ML estimates for known or invented materials

B2 Ca1 O6 Si1(10-14) surface (space group R-3) by ML-r²SCAN → E_vac − E_VBM 6.99 eV
Ba4CdB2Ir2F24 (space group P-1), (103) surface by ML-r²SCAN → E_vac − E_VBM 6.76 eV